Estimates from a network trained on simulations for possibly hypothetical materials (not calculations)

With ML-DFT-r2SCAN, we obtain for LaYZn4Ga4 [I4/mmm] a reflectance dip wavelength of 544 nm. Calculations on CaIrHfO6 [P-31c] with ML-r2SCAN shifted to the HSE06 gap yield a refractive index for 589 nm light polarised parallel to the c-axis of 2.61. With ML-DD-r2SCANH with spin-orbit coupling, we obtain for Sr5Ca4MgTe10 [R-3m] a DD-r2SCANH minimum direct gap minus fundamental gap of 0.396 eV. Calculations on a film of hexagonal La (0001) on orthorhombic LiO (011) with ML-r2SCAN+rVV10 yield a potential step due to the interface dipole of 1.59 eV. With ML-r2SCAN+rVV10, we obtain for NiBe3Se4 [P-43m] a phonon cutoff frequency of 561 cm⁻¹. Calculations on Cs2SrBe2H8 [R-3m] with ML-DFT-r2SCAN yield a r2SCAN band gap without spin-orbit coupling of 4.31 eV. Calculations on a-Al7C70O4H19 (at.%, 3.455 g/cc) with ML-r2SCAN+rVV10 (remark: a learned potential made the glass; the potential biases the coordination) yield a mean coordination number ⟨r⟩ of 3.9. With ML-r2SCAN+rVV10, we obtain for Na2CaHfFeSe5 [P21212] a SOC-corrected cohesive energy of 4.30 eV atom⁻¹. With ML-DFT-r2SCAN, we obtain for Li2Al2Sn3O10 [Fdd2] an effective g33 along the optimum direction of 36 mV m/N. Calculations on YVSeS3 [P-1] with ML-r2SCAN+rVV10 yield a lattice vibrational free energy at 298 K of -11 meV/atom. Calculations on a (110) slab of CaNbSbO6 [P42/mnm] (from the bulk band edges) with ML-DFT-HSE06 yield an electron affinity (EA) of 4.81 eV. With ML-r2SCAN+rVV10, we obtain for AuNb4Te8 [R-3m] a ρλ along the worst axis of 70 ×10⁻¹⁶ Ω m². With ML-r2SCAN+rVV10 and r2SCAN, we obtain for Cs2SrI4 [P21/m] an integrated IR intensity (strongest peak) of 85 km/mol. With ML-r2SCAN+rVV10, we obtain for NbS3 [Cmcm] a solar absorptance αs (opaque) of 61.9 %. With ML-DFT-r2SCAN, we obtain for Y2NbRu3 [Cmmm] a reflectance at 450 nm of 49.9 %. Calculations on TaMo7F48 [I4/m] with ML-DFT-r2SCAN yield a charge-current spin polarization Pj of 75 %. With ML-r2SCAN+rVV10, we obtain for BaAgScTe2Se [Cmcm] (at 300 K) a median τph (heat carriers) of 13.3 ps. Calculations on YCaAgFe [F-43m] with ML-DFT-r2SCAN yield a figure of merit ρ0λ of 16.5 ×10⁻¹⁶ Ω m². Calculations on TaFe4Si [Cmc21] with ML-DFT-r2SCAN yield an absolute value of the spin polarization at EF of 15.1 %. Calculations on ThSb2 [C2/c] with ML-DFT-r2SCAN yield an average interband contribution to Im(ε) in the 800–2500 nm range of 19.2. With ML-r2SCAN+rVV10 shifted to the HSE06 gap, we obtain for Tl3Ge6Sb3Te9S5 [P21/m] a birefringence (λ = 589 nm) of 0.93. Calculations on BaSc3 [P-421m] with ML-DFT-r2SCAN yield a cohesive energy per atom of 3.35 eV atom⁻¹. Calculations on Ba9MnZn6Fe [P-3] with ML-DFT-r2SCAN yield an imaginary part of the dielectric constant due to interband transitions at 1.25 eV of 21.9. Calculations on Sr2AlSbSe5 [Cmc21] (at 300 K) with ML-r2SCAN+rVV10 yield a lattice thermal conductivity κL of 0.92 W/(m·K).